Rough figures, taken from calculations and perturbed at random.

For the Ec(film) - Ec(substrate) of the ScNiSb(110)/GeS(001) heterointerface, approximate r2SCAN+rVV10 with HSE06 band edges yields -0.66 eV.
For reference, the approximate r2SCAN+rVV10 with HSE06 band edges Ec(film) - Ec(substrate) for the CdTe(100)/Ba2ZrO4(001) heterointerface is -1.85 eV.
The Ec(film) - Ec(substrate) obtained with approximate r2SCAN+rVV10 with HSE06 band edges for the hexagonal GaN(11-20)/InGa3N4(010) [wurtzite (11-20)] heterointerface is 0.5 eV.
Going by approximate r2SCAN+rVV10 with HSE06 band edges, the Ec(film) - Ec(substrate) for Pnma MoO3(100) on C2/m As2Te3(001) should be about -0.88 eV.
For the SiO2(110) [I-42d]/Sr2TiO4(110) heterointerface, the Ec(film) - Ec(substrate) at the approximate r2SCAN+rVV10 with HSE06 band edges level of theory is about 2.01 eV.
Applied to the Sr2ZnN2(001)/PbSe(100) heterointerface, approximate r2SCAN+rVV10 with HSE06 band edges gives the Ec(film) - Ec(substrate) as about 1.20 eV.
Based on approximate r2SCAN+rVV10 with HSE06 band edges, the Ec(film) - Ec(substrate) for the Na2S(111)/AlAs(110) heterointerface is estimated at about 0.13 eV.
As for the ErAuSn(100)/BaZrO3(100) heterointerface (remark: 4f levels left out), the Ec(film) - Ec(substrate) with approximate r2SCAN+rVV10 with HSE06 band edges comes out at about -0.32 eV.
With exchange and correlation described by approximate r2SCAN+rVV10 with HSE06 band edges, the Ec(film) - Ec(substrate) for the SrF2(111)/KO(111) heterointerface is -0.2 eV.
With the approximate r2SCAN+rVV10 with HSE06 band edges functional, the Ec(film) - Ec(substrate) for the WSe2(0001)/Li2PdO2(011) heterointerface works out to -1.7 eV.
Checked the approximate r2SCAN+rVV10 with HSE06 band edges Ec(film) - Ec(substrate) for the SrWO4(101)/SrZn2As2(10-11) heterointerface and got -0.15 eV.
Checked the approximate r2SCAN+rVV10 with HSE06 band edges Ec(film) - Ec(substrate) for the CaTiO3(001)/GaAs(110) heterointerface and got about -1.33 eV.
In approximate r2SCAN+rVV10 with HSE06 band edges, the Ec(film) - Ec(substrate) associated with the SiC(100) [F-43m]/LaP(100) heterointerface is 1.2 eV.
Q: What is the approximate r2SCAN+rVV10 with HSE06 band edges Ec(film) - Ec(substrate) for the FeAs2(101)/CoCr2O4(100) heterointerface? A: -1.5 eV.
For the ZnSnSb2(110)/Cs2TeCl6(110) heterointerface, approximate r2SCAN+rVV10 with HSE06 band edges gives the Ec(film) - Ec(substrate) as about -0.29 eV.
This section concerns P42/nmc HfO2(101) on R-3m Bi2Se3(0001), whose Ec(film) - Ec(substrate) in approximate r2SCAN+rVV10 with HSE06 band edges is 3.3 eV.
